Properties predicted by machine learning (not first-principles results).

- K4Ca2SnP4 (space group Cc): ML-r2SCAN + spin-orbit coupling valence-band spin-splitting energy 0.00 meV
- tetragonal Cs6Mn3Ge2H20 (space group I4/mmm, no. 139): ML-r2SCAN + spin-orbit coupling valence-band spin-splitting energy 0.00 meV
- triclinic Na3SrB3Pb4Se14 (space group P-1, no. 2): ML-r2SCAN + spin-orbit coupling valence-band spin-splitting energy 0.00 meV
- hexagonal Cs2LiBiBr6 (space group P-62m, no. 189): ML-r2SCAN + spin-orbit coupling valence-band spin-splitting energy 0.58 meV